Machine-learning estimates, not calculations

[surrogate HSE06] monoclinic HfO₂, selenium on the oxygen site adjacent to silicon on the oxygen site: pair binding energy for Se_O⁰ + Si_O⁺⁴ → (Se_O–Si_O)⁺⁴ (positive means attraction) = 1.51 eV
[estimated HSE06] β-Si₃N₄, beryllium on the silicon site adjacent to tin on the silicon site: pair binding energy for Be_Si⁻² + Sn_Si⁻² → (Be_Si–Sn_Si)⁻⁴ (positive means attraction) = -1.39 eV
[surrogate HSE06] alpha-quartz SiO₂, calcium on the silicon site adjacent to calcium on the silicon site: pair binding energy for Fermi level at the valence band maximum (positive means attraction) = 0.93 eV
[surrogate HSE06] alpha-quartz GeO₂, magnesium on the germanium site adjacent to tin on the germanium site (remark: shallow levels aren't counted): trap depth Ec − Et (+1/+2) = 5.01 eV